Machine-learning estimates, not calculations

compound  case  theory  migration barrier [eV]
fluorite-type CaF2  O_i diffusion, charge state +2  ML-r2SCAN  0.99
fluorite-type CoSi2  diffusion of the Se_Si-V_Si complex  ML-estimated r2SCAN  2.08
AlAs  Zr_i diffusion, charge state 0  ML-estimated r2SCAN  1.85
ZnTe  diffusion of the As_Te-V_Te complex, charge state -1  surrogate HSE06  2.1